Values estimated by a neural network.

Q: What does ML-r2SCAN give for Nb₂Fe₃Ru₃ (space group Pmmm)?
A: The lowest Drude plasma frequency is 3.37 eV.